# A fitted model's guesses for possibly hypothetical materials (not calculations)

* NaBr (100) [Fm-3m] covered by BaO2 (001) [I4/mmm]: ML-r2SCAN+rVV10 with HSE06 band edges valence band offset of the film with respect to the substrate 0.98 eV
* Hf5Sc15Fe16Pd4 in P4/mmm: ML-r2SCAN meta-GGA predicted electronic band gap 0.00 eV
* K2TiF6 in R-3m, (01-12) surface: ML-r2SCAN meta-GGA ionization potential (IP) 8.43 eV
* Cs5Te3 in I4/m, #87: ML-r2SCAN meta-GGA bulk modulus 12.4 GPa
* PdTe2/1L-WSSe (S side down) junction: ML-r2SCAN+rVV10 unrelaxed work of adhesion 0.28 J/m²
* Al2FeRh6S13 in P1, #1: ML-r2SCAN+rVV10 shear modulus G 55 GPa
* a-(HfO2)0.679(Al2O3)0.258(TiO2)0.063: ML-r2SCAN+rVV10 (remark: a learned potential made the glass) formation energy per atom (E_form) -3.52 eV per atom
* MnSnBr3(11-20) in R3c, #161: ML-r2SCAN+rVV10 γ_surf 0.25 J/m²
* Dy2Zr12TcAu in P-62m, #189: ML-r2SCAN meta-GGA bulk modulus 90 GPa
* CuSCN in P63mc, P on S's site: an ML model of the study of a defect (r2SCAN, against HSE06's band edges) (remark: further charges may be stable) mid-gap defect formation energy in the most favourable chemical-potential limit 1.09 eV
* Ni2Mg2N in Immm, #71: ML-HSE06 hybrid DFT predicted electronic band gap 0.00 eV
* a-(HfO2)0.639(Al2O3)0.218(B2O3)0.143: ML-r2SCAN meta-GGA (remark: a learned potential made the glass) ε_s 12.5
* amorphous Hf79Co21 oxide: ML-r2SCAN+rVV10 (remark: a learned potential made the glass) tensile modulus 143 GPa
* C6H2Ag2N2O4 in P43, #78, B dopant on a C site, in the growth that favours it most: ML-r2SCAN with HSE06 band edges (remark: further charges may be stable) midgap formation energy 1.75 eV
* V (110)/BaO-ended cubic perovskite-structured BaTiO3 (001): ML-r2SCAN+rVV10 (remark: this method failed a lab check) separation work 1.26 J/m²
* bilayer ScCl(OH)2 (space group 62): ML-r2SCAN+rVV10 (remark: this method failed a lab check) work of adhesion (W_ad) 0.633 J/m²